These calculated values have been blurred a little, so none is exact.

The value we adopt for the approximate r2SCAN+rVV10 with HSE06 band edges valence offset (film less substrate) of Pnma GeS(100) on Fm-3m BaF2(111) is 3.71 eV.
The short answer is that the approximate r2SCAN+rVV10 with HSE06 band edges valence offset (film less substrate) for Mg3Sb2(0001) on K2Te(111) is 2.41 eV.
For the valence offset (film less substrate) of RbNdS2(10-14) on As2Se3(010) (remark: 4f levels left out), approximate r2SCAN+rVV10 with HSE06 band edges yields about 0.05 eV.
What does approximate r2SCAN+rVV10 with HSE06 band edges give for the valence offset (film less substrate) of Ag2BaGeS4(110) on cubic HfO2(111)? 2.75 eV.
The approximate r2SCAN+rVV10 with HSE06 band edges value of the valence offset (film less substrate) for RuAl2(001) on BaZnOS(010) is about 2.96 eV.
Method: approximate r2SCAN+rVV10 with HSE06 band edges; property: valence offset (film less substrate); structure: P-3m1 Mg3Sb2(0001) on R-3m Bi4Te3(10-14); value: -0.15 eV.
When hexagonal MoS2(0001) on AlP(110) is treated with approximate r2SCAN+rVV10 with HSE06 band edges, the valence offset (film less substrate) is about 0.4 eV.
